Estimates for ideal, clean interfaces

Within ML-r2SCAN+rVV10, a NbRu(101)/MoSi₂(001) stack is found to have a work of separation W_sep of 4.5 J m-2.
a SrPd₂(100)/Cr₅B₃(001) stack was studied in ML-r2SCAN+rVV10, where its work of separation W_sep equals 3.38 J m-2.
a Nb(111)/Cu(111) stack was studied in ML-r2SCAN+rVV10, where its work of separation W_sep equals 3.37 J m-2.
a Zn(0001)/TiAl-ended antiperovskite-type Ti₃AlN(001) stack was studied in ML-r2SCAN+rVV10 (remark: this method has passed no lab check, and failed one on pairs that react), where its work of separation W_sep equals 2.1 J m-2.
a rhombohedral BaTiO₃(11-20)/K₂SO₄(100) stack was studied in ML-r2SCAN+rVV10, where its work of separation W_sep equals 0.51 J m-2.
a Cu₃PSe₄(110)/MgCN₂(01-12) stack was studied in ML-r2SCAN+rVV10, where its work of separation W_sep equals 0.28 J m-2.
I4/mcm Ta2B(211) on P-3m1 PtSe2(0001) was studied in ML-r2SCAN+rVV10, where its work of separation W_sep equals 1.91 J m-2.
a MnPd(110)/Nd₂O₂Se(01-11) stack was studied in ML-r2SCAN+rVV10 (remark: this method failed a lab check: work of separation), where its work of separation W_sep equals 1.21 J m-2.
Within ML-r2SCAN+rVV10, a FeB(210)/ZrS(001) stack is found to have a work of separation W_sep of 1.58 J m-2.
Within ML-r2SCAN+rVV10, Pm-3n Nb3Ge(100) on Fm-3m Ni(111) is found to have a work of separation W_sep of 3.93 J m-2.
P63/mmc NiSb(10-10) on Pmmn Cu3Ge(100) was studied in ML-r2SCAN+rVV10, where its work of separation W_sep equals 1.45 J m-2.
Fm-3m LaS(100) on Fm-3m Al(111) was studied in ML-r2SCAN+rVV10, where its work of separation W_sep equals 1.22 J m-2.